Estimates from a network trained on simulations for materials that may not exist (not first-principles results)

When Rh3PtCu14Mg2O12 (P4mm) is calculated with ML-DFT-r2SCAN, the phonon free energy at 50 K is 53 meV/atom.
We ran ML-DFT-r2SCAN on K4Zn(NH2)6 (C2221) and found that its maximum longitudinal piezoelectric voltage coefficient is 19 mV m/N.
We ran ML-r2SCAN+rVV10 shifted to the HSE06 gap on C16H13N3O4 (P-1) and found that its zero-frequency electronic birefringence Δn(0) is 0.5.
When La4Al2BPd12C (R-3m) is calculated with ML-DFT-r2SCAN, the imaginary part of the interband dielectric function at 1.5 eV is 19.
We ran ML-DFT-r2SCAN on Ce2ZrO6 (cerium zirconium oxide) (P-3m1) and found that its ionic contribution to the dielectric constant is 36.
We ran ML-r2SCAN+rVV10 on a CrSBr(001)/monoclinic HfO2(10-1) stack and found that its shortest interfacial contact distance is 3.0 Å.
We ran ML-DFT-r2SCAN on GaCo5P (gallium cobalt phosphide) (P4/mmm) and found that its product of resistivity and mean free path is 14 ×10⁻¹⁶ Ω m².
When CaAl2O4 (calcium aluminum oxide) (P21) (T = 300 K) is calculated with ML-DFT-r2SCAN, the phononic thermal diffusivity is 1.2 mm²/s.